Properties predicted by machine learning for real and hypothetical materials (not simulated directly).

According to ML-r²SCAN with HSE06 band edges, Zn on Be's site in Zn3BeS4 (Pmn21) (in the growth that favours it most) (remark: further charges may be stable) has a formation energy with Fermi level at valence band top (charge 0) of 0.09 eV. At the ML-DFT-r2SCAN level, ZnB2As5P (P21) (for T = 300 K) shows a lattice thermal conductivity (c) of 11.9 W/(m K).